# Output of a DFT surrogate for materials that may not exist (not calculations)

At the ML-r²SCAN+U level, the (10-10) surface of CaFeSnV3O12 in R-3, #148 shows a surface formation energy of 0.74 J/m^2.

According to ML-r2SCAN meta-GGA, Na4Ba3K2Te4O2 in I4_1/amd, #141 has a r2SCAN-calculated ε_inf of 4.42.

At the ML-r2SCAN meta-GGA level, the (111) surface of TiNSb in F-43m, #216 shows a surface formation energy of 0.31 J/m^2.

According to ML-HSE06 hybrid DFT, Mg3Al4Cu4NiHg4Se16 in I-4 has an estimated E_gap of 1.33 eV.